compound & functional & remark & threshold shift [V] \\
\hline
(Ba,Rb)O$_{x}$-inserted amorphous SiO$_{2}$/HfO$_{2}$ (inserted cations: 50% Ba, 50% Rb) & ML-r2SCAN & a learned potential made the glass; this method failed a lab check; the HfO2 is largely crystalline & -1.80 \\